## zirconium manganese platinum selenide Zr3Mn4Pt2Se12 in P-1
ML-G0W0 with spin-orbit coupling results
predicted band-gap energy: 0.70 eV

## RbAuSe2 in P4/mbm
ML-hybrid DFT (HSE06) results
predicted band-gap energy: 1.65 eV

## RuNb8Cr3O32 in P1
ML-hybrid DFT (HSE06) results
predicted band-gap energy: 1.96 eV

## GaB31N32 in P-43m
ML-hybrid DFT (HSE06) results
predicted band-gap energy: 5.74 eV

## C8H5RhO6 in C2/c
ML-hybrid DFT (HSE06) results
predicted band-gap energy: 2.99 eV

## BaTeO3 in Pna21
ML-hybrid DFT (HSE06) results
predicted band-gap energy: 4.38 eV

## Ge13H15BrO7 in P1
ML-hybrid DFT (HSE06) results
predicted band-gap energy: 3.37 eV

## Si3Se5S in P42/m
ML-hybrid DFT (HSE06) results
predicted band-gap energy: 3.11 eV

## barium actinium aluminum sulfide BaAcAlS4 in P21
ML-hybrid DFT (HSE06) results
predicted band-gap energy: 3.58 eV

## cesium titanium molybdenum oxide Cs8TiMo6O24 in C2/c
ML-hybrid DFT (HSE06) results
predicted band-gap energy: 5.39 eV

## strontium gallium tantalum oxide SrGaTaO5 in C2/c
ML-hybrid DFT (HSE06) results
predicted band-gap energy: 5.27 eV

## Cs8Li8Mg7CoO16 in Cm
ML-hybrid DFT (HSE06) results
predicted band-gap energy: 3.67 eV

## C15H11TaO2S in P-1
ML-hybrid DFT (HSE06) results
predicted band-gap energy: 3.03 eV

## LiAuIn2 in Fm-3m
ML-hybrid DFT (HSE06) results
predicted band-gap energy: 0.00 eV

## InGa2N3 in Cc
ML-hybrid DFT (HSE06) results
predicted band-gap energy: 1.96 eV

## GeCoTe in P21
ML-hybrid DFT (HSE06) results
predicted band-gap energy: 0.71 eV